Surrogate-model predictions for known or invented materials (not simulated directly).

crystal & space group & theory & result \\
\hline
gallium aluminum carbide (GaAl$_2$C) & R$\bar{3}$m & ML-r2SCAN, quasi-harmonic to first order & r²SCAN orientation-averaged coefficient of linear thermal expansion at 300 K 11.7 ppm/K \\
radium lanthanum gallium oxide (RaLaGa$_3$O$_7$) & Cmm2 & ML-r2SCAN, quasi-harmonic to first order & r²SCAN orientation-averaged coefficient of linear thermal expansion at 300 K 7.3 ppm/K \\
copper aluminum sulfide (Cu$_2$AlS$_3$) & Cc & ML-r2SCAN, quasi-harmonic to first order & r²SCAN orientation-averaged coefficient of linear thermal expansion at 300 K 7.6 ppm/K \\
thorium oxide (Th$_3$O) & R32 & ML-r²SCAN & orientation-averaged linear expansion coefficient α(300 K) 8.8 ppm/K \\
strontium silver silicide (SrAg$_2$Si$_2$) & I4/mmm & ML-r²SCAN & orientation-averaged linear expansion coefficient α(300 K) 16.3 ppm/K \\
rhenium aluminum silicide (Re$_9$Al$_8$Si$_{10}$) & Pmm2 & ML-r2SCAN, quasi-harmonic to first order & r²SCAN orientation-averaged coefficient of linear thermal expansion at 300 K 6.3 ppm/K \\
zirconium cadmium nitride (Zr$_3$Cd$_3$N) & Fd$\bar{3}$m & ML-r²SCAN & orientation-averaged linear expansion coefficient α(300 K) 11.3 ppm/K \\
silver lead selenide (Ag$_2$PbSe$_2$) & P4/mmm & ML-r2SCAN+rVV10 & orientation-averaged linear expansion coefficient α(300 K) 21.9 ppm/K \\
Hf-Zr-Al-Co compound HfZr$_2$AlCo$_2$ & Ccce & ML-r2SCAN, quasi-harmonic to first order & r²SCAN orientation-averaged coefficient of linear thermal expansion at 300 K 8.4 ppm/K \\
Hf$_3$SiS$_8$ & P$\bar{1}$ & ML-r²SCAN & orientation-averaged linear expansion coefficient α(300 K) 11.9 ppm/K \\
iron silicide (FeSi$_3$) & Imma & ML-r2SCAN, quasi-harmonic to first order & r²SCAN orientation-averaged coefficient of linear thermal expansion at 300 K 7.4 ppm/K \\
NaGaSi & P63mc & ML-r2SCAN, quasi-harmonic to first order & r²SCAN orientation-averaged coefficient of linear thermal expansion at 300 K 17.8 ppm/K \\